LaGeNb2N4 (Cmcm) by ML-r²SCAN -> reflectance (λ = 550 nm) 42.3 %
YZrPt2 (C2/c) by ML-r²SCAN -> absorption cross section per particle volume (C_abs/V) for a small sphere immersed in water, 700 to 1350 nm 5.82 μm²/μm³